{"formula": "As₃Br₂Se₃Sr₄", "sg": "#2", "case": "T = 300 K", "xc": "ML-r²SCAN+rVV10", "κ_lat without phonon-isotope scattering [W/(m·K)]": 1.11}
{"formula": "ZnSiAsSb", "sg": "I212121", "xc": "ML-r²SCAN+rVV10", "isotopically pure average lattice thermal conductivity at 300 K (r2SCAN, BTE) [W/(m·K)]": 15.5}
{"formula": "Ca₅GeP₂", "sg": "#119", "case": "T = 300 K", "xc": "ML-r²SCAN", "κ_lat without phonon-isotope scattering [W/(m·K)]": 1.82}
{"formula": "Ba₂MgS₅Zr", "sg": "#36", "case": "T = 300 K", "xc": "ML-r²SCAN+rVV10", "κ_lat without phonon-isotope scattering [W/(m·K)]": 1.67}
{"formula": "KGd2CuSe4", "sg": "Cmcm", "case": "at 300 K", "xc": "ML-r²SCAN+rVV10", "κ_lat without phonon-isotope scattering [W/(m·K)]": 2.29}
{"formula": "thallium magnesium chloride (TlMgCl₃)", "sg": "#62", "xc": "ML-r²SCAN+rVV10", "isotopically pure average lattice thermal conductivity at 300 K (r2SCAN, BTE) [W/(m·K)]": 0.83}
{"formula": "Rb2CuTaSe4", "sg": "Fddd", "case": "at 300 K", "xc": "ML-r²SCAN+rVV10", "κ_lat without phonon-isotope scattering [W/(m·K)]": 0.71}
{"formula": "ordered Sc₂Se₀.₅S₂.₅", "sg": "#8", "case": "T = 300 K", "xc": "ML-r²SCAN", "κ_lat without phonon-isotope scattering [W/(m·K)]": 4.7}
{"formula": "Ag₆NbS₈V", "sg": "#115", "case": "T = 300 K", "xc": "ML-r²SCAN+rVV10", "κ_lat without phonon-isotope scattering [W/(m·K)]": 1.36}
{"formula": "Se₃Tl", "sg": "#1", "case": "T = 300 K", "xc": "ML-r²SCAN+rVV10", "κ_lat without phonon-isotope scattering [W/(m·K)]": 0.35}
{"formula": "Al₂GeSe₆Zn", "sg": "#5", "case": "T = 300 K", "xc": "ML-r²SCAN", "κ_lat without phonon-isotope scattering [W/(m·K)]": 4.6}
{"formula": "ordered Ba₀.₂₅Sr₀.₇₅Te", "sg": "#221", "case": "T = 300 K", "xc": "ML-r²SCAN", "κ_lat without phonon-isotope scattering [W/(m·K)]": 6.5}
{"formula": "SrHfN2", "sg": "R-3m", "xc": "ML-r²SCAN", "isotopically pure average lattice thermal conductivity at 300 K (r2SCAN, BTE) [W/(m·K)]": 6.9}
{"formula": "Ge₂Lu₄O₁₂Th", "sg": "#8", "xc": "ML-r²SCAN", "isotopically pure average lattice thermal conductivity at 300 K (r2SCAN, BTE) [W/(m·K)]": 7.7}
{"formula": "Cs₂SSe₂", "sg": "#26", "xc": "ML-r²SCAN", "isotopically pure average lattice thermal conductivity at 300 K (r2SCAN, BTE) [W/(m·K)]": 0.40}
{"formula": "ordered Sn₃As₀.₅P₃.₅", "sg": "#1", "case": "temperature: 300", "xc": "ML-r²SCAN", "isotopically pure average lattice thermal conductivity at 300 K (r2SCAN, BTE) [W/(m·K)]": 16.7}
{"formula": "Al₂Cl₇In", "sg": "#5", "xc": "ML-r²SCAN", "isotopically pure average lattice thermal conductivity at 300 K (r2SCAN, BTE) [W/(m·K)]": 0.317}
{"formula": "Ba2YbInS6", "sg": "P1", "case": "at 300 K", "xc": "ML-r²SCAN+rVV10", "κ_lat without phonon-isotope scattering [W/(m·K)]": 0.99}
{"formula": "Zn2Si3O8", "sg": "C2/m", "case": "temperature: 300", "xc": "ML-r²SCAN", "isotopically pure average lattice thermal conductivity at 300 K (r2SCAN, BTE) [W/(m·K)]": 13.4}
{"formula": "AgAsO₂SbSe₂", "sg": "#19", "case": "T = 300 K", "xc": "ML-r²SCAN", "κ_lat without phonon-isotope scattering [W/(m·K)]": 0.53}
{"formula": "CaH₅K₃Sn₃", "sg": "#2", "case": "T = 300 K", "xc": "ML-r²SCAN+rVV10", "κ_lat without phonon-isotope scattering [W/(m·K)]": 1.01}
{"formula": "Hf3ThBr4N4", "sg": "P-1", "case": "at 300 K", "xc": "ML-r²SCAN", "κ_lat without phonon-isotope scattering [W/(m·K)]": 4.3}
{"formula": "Ba7AlHg5O4F19", "sg": "P2/m", "case": "at 300 K", "xc": "ML-r²SCAN", "κ_lat without phonon-isotope scattering [W/(m·K)]": 0.98}
{"formula": "Al₂Ge₅P₁₄Sr₅Zn₃", "sg": "#14", "case": "T = 300 K", "xc": "ML-r²SCAN+rVV10", "κ_lat without phonon-isotope scattering [W/(m·K)]": 2.24}
{"formula": "CsTe₃YZn", "sg": "#63", "xc": "ML-r²SCAN", "isotopically pure average lattice thermal conductivity at 300 K (r2SCAN, BTE) [W/(m·K)]": 1.03}
{"formula": "Ba₂Cd₂P₃", "sg": "#12", "case": "T = 300 K", "xc": "ML-r²SCAN+rVV10", "κ_lat without phonon-isotope scattering [W/(m·K)]": 2.17}
{"formula": "Lu₂O₁₀ScTeV₂", "sg": "#6", "case": "temperature: 300", "xc": "ML-r²SCAN", "isotopically pure average lattice thermal conductivity at 300 K (r2SCAN, BTE) [W/(m·K)]": 3.14}
{"formula": "Ag₃Ge₂KSe₁₀Zn₄", "sg": "#115", "case": "T = 300 K", "xc": "ML-r²SCAN+rVV10", "κ_lat without phonon-isotope scattering [W/(m·K)]": 0.66}
{"formula": "FrLaSe₂", "sg": "#166", "case": "T = 300 K", "xc": "ML-r²SCAN+rVV10", "κ_lat without phonon-isotope scattering [W/(m·K)]": 2.26}
{"formula": "Ag₄P₈Si", "sg": "#88", "xc": "ML-r²SCAN+rVV10", "isotopically pure average lattice thermal conductivity at 300 K (r2SCAN, BTE) [W/(m·K)]": 0.80}
{"formula": "Ge₄O₃Se", "sg": "#2", "xc": "ML-r²SCAN+D4", "isotopically pure average lattice thermal conductivity at 300 K (r2SCAN, BTE) [W/(m·K)]": 4.1}
{"formula": "ordered AgIn₀.₅Al₀.₅TeSe", "sg": "#5", "case": "temperature: 300", "xc": "ML-r²SCAN", "isotopically pure average lattice thermal conductivity at 300 K (r2SCAN, BTE) [W/(m·K)]": 0.68}